Machine-learning estimates for possibly hypothetical materials (not calculations):

ML-HSE06 hybrid DFT run on Gd2PbO5 in Pnma, (001) surface, from the bulk band edges finished: ionization potential = 6.4 eV
ML-r2SCAN meta-GGA run on Tl2PbCr2O8 in R-3m finished: mean linear thermal expansion at 300 K = 19 ppm/K
ML-r2SCAN+rVV10 with HSE06 band edges run on monolayer HfSe2 on Mg(0001) (remark: this method failed a lab check) finished: electron barrier = 0.2 eV
ML-r2SCAN+rVV10 run on orthorhombic Al2CeCa2Sb4 in Cmmm, orthorhombic finished: plasma frequency = 2.1 eV
ML-DD-RSH-CAM run on monoclinic Mg3Ba2F10 in C2/m, monoclinic, Co incorporated on the Mg sublattice (remark: further charges may be stable) finished: transition level above valence band (+1/0) = 4.9 eV
ML-HSE06 on a learned potential's paths run on ScBi3Te6 in R-3m, Te migration by the vacancy mechanism, charge: -2, path: the easiest finished: migration barrier = 1.4 eV
ML-r2SCAN with hybrid band edges run on a-Sc0.6Ga0.4O1.5/monolayer MoS2 stack (remark: a learned potential made the glass; this method failed a lab check) finished: electron barrier = 2.0 eV
ML-r2SCAN with HSE06 band edges run on YC2 contact to In2AsP(001) (remark: this method failed a lab check) finished: electron barrier = -0.3 eV
ML-r2SCAN meta-GGA run on tetragonal Al2Ir2BeTi2Mg in P-4m2, tetragonal finished: estimated band gap = 0.8 eV
ML-r2SCAN+rVV10 with HSE06 band edges run on BaTe3(100) deposited on WSe2(0001) finished: valence offset (film less substrate) = -0.6 eV
ML-r2SCAN meta-GGA run on I in Ru at 550 K finished: free energy of segregation to grain boundaries = -1.4 eV
ML-r2SCAN with HSE06 band edges run on Sc5Si3 contact to GaN(10-10) (remark: this method failed a lab check) finished: electron barrier = 0.7 eV
ML-RPBE run on monoclinic Au9LaCl3 in C2/m, monoclinic, (001) facet finished: adsorption energy of H2O by RPBE = -0.4 eV
ML-r2SCAN+rVV10 run on hexagonal TcMoNbS6 in P6_3/m, hexagonal, (10-10) facet finished: ionization potential = 5.3 eV
ML-r2SCAN meta-GGA run on tetragonal Rh5Co4Y in P4/m, tetragonal finished: shear modulus = 73 GPa
ML-r2SCAN+rVV10 run on amorphous In55Se29W16 oxide (remark: a learned potential made the glass) finished: formation energy = -1.8 eV/atom
ML-r2SCAN+rVV10 run on AlHfTeSe glass (atomic ratio Al:Hf:Te:Se = 21:18:15:46) (remark: a learned potential made the glass) finished: formation energy = -1.0 eV/atom
ML-r2SCAN meta-GGA run on orthorhombic Mo3Nb3Hf2Nd2Ce2 in Cmm2, orthorhombic (remark: 4f levels left out) finished: estimated band gap = 0.0 eV
ML-r2SCAN meta-GGA run on triclinic Ag2Te4O11 in P-1, triclinic, (001) facet, from the bulk band edges finished: ionization potential = 6.0 eV
ML-HSE06 hybrid DFT run on orthorhombic CdMgTe2 in Amm2, orthorhombic finished: electronic permittivity = 5.9
ML-r2SCAN meta-GGA run on LiCuTe2Se2 in P63/mcm, neutral Li vacancy, Li-rich finished: formation energy = 2.2 eV
ML-r2SCAN meta-GGA run on LuSn/a-Al2O3 interface (remark: a learned potential made the glass) finished: unrelaxed work of separation = 2.1 J/m²
ML-PBEsol + spin-orbit coupling run on L12 Al3Ta finished: resistivity at 300 K = 14 μΩ cm
ML-PBE0 run on monoclinic NaBaCsP4O12 in P2_1/c, monoclinic (remark: without LO-TO splitting) finished: highest zone-center phonon frequency = 1332 cm⁻¹